{"compound": "KSb", "space_group": "P2₁/c", "system": "(100) surface plane", "method": "ML-r2SCAN meta-GGA", "adsorption energy of CH3 by r2SCAN [eV]": 1.26}
{"compound": "amorphous Mg₀.₅₂Al₀.₃₆Ge₀.₁₂Ox", "method": "ML-r2SCAN meta-GGA", "remark": "a learned potential made the glass", "formation energy [eV/atom]": -2.84}
{"compound": "CaSO4", "space_group": "Cmcm", "system": "Li on Ca's site", "method": "ML-HSE06 hybrid DFT", "remark": "further charges may be stable", "transition level above valence band (0/-1) [eV]": 0.72}
{"compound": "MgMnNa₂O₄", "space_group": "C2/m", "method": "ML-r²SCAN+U", "hole mass [m_e]": 3.8}
{"compound": "O₈PdSn₂Sr₂", "space_group": "C2/m", "system": "300 K", "method": "ML-r2SCAN meta-GGA", "isotopically pure lattice thermal conductivity [W/(m K)]": 10.6}
{"compound": "Hf₃O₁₂Sr₄Zr", "space_group": "P4₁22", "method": "ML-HSE06 hybrid DFT", "electronic permittivity": 3.84}
{"compound": "Ni₂Sb₂Sr", "space_group": "I4/mmm", "system": "single Sb ↔ Ni site swap, charge: 0", "method": "ML-r2SCAN meta-GGA", "energy to exchange two nearby atoms [eV]": 2.58}
{"compound": "Fddd Sc₂S₃ (001)/P3̄m1 Tm₂O₂S (0001) heterojunction, fit 2", "method": "ML-r²SCAN+rVV10 with HSE06 band edges", "remark": "4f levels left out", "valence offset (film less substrate) [eV]": 0.55}